Ag(110)/Mg2Ge(110) stack | ML-r2SCAN+rVV10 with HSE06 band edges (remark: this method failed a lab check) | electron injection barrier 0.23 eV